Output of a DFT surrogate for possibly hypothetical materials.

With ML-r2SCAN+rVV10 with HSE06 band edges, we obtain for Sc(10-10)/monolayer α-In2Se3 (octahedral In down) (remark: this method failed a lab check) an electron barrier of 0.06 eV. Calculations on As(01-12)/monolayer ZrSe2 with ML-r2SCAN+rVV10 with HSE06 band edges (remark: this method failed a lab check) yield an electron barrier of 0.23 eV. Calculations on PdBi2/monolayer ZrSe3 with ML-r2SCAN+rVV10 with HSE06 band edges (remark: this method failed a lab check) yield an electron barrier of 0.41 eV. Calculations on monolayer WSSe (Se side down) on ZrC(100) with ML-r2SCAN+rVV10 with HSE06 band edges (remark: this method failed a lab check) yield an electron barrier of 0.66 eV.